Machine-learning estimates, not calculations

estimated r2SCAN+rVV10 run on ScB₁₂(111)/Al(111) stack finished: work of separation = 3.49 J/m²
estimated r2SCAN+rVV10 run on P63/mmc Pr(0001) on Fd-3m LaRh2(111) finished: work of separation = 2.53 J/m²